Estimated by a model fitted to DFT

Calculations on the Nb_C-V_C pair in 4H-SiC with surrogate HSE06 yield an association energy for Nb_C(+1) + v_C(+1) → Nb_C–v_C(+2) of 1.32 eV.